Estimates from a network trained on simulations for real and hypothetical materials

ML-r²SCAN predicts that monoclinic Ra₆NaLi₂Si₃O₁₂F₃ (P2₁/m, No. 11) has an electron effective mass m* of 0.44 m_e. ML-r2SCAN, without spin-orbit coupling predicts that orthorhombic ErAsTe (Pnma, No. 62) has an electron effective mass m* of 0.211 m_e. ML-r²SCAN gives trigonal Ba₇Al₁₆SnO₃₂ (P3, No. 143) an electron effective mass m* of 0.92 m_e. ML-r²SCAN gives cubic Ba₂CdWO₆ (Fm3̄m, No. 225) an electron effective mass m* of 2.31 m_e.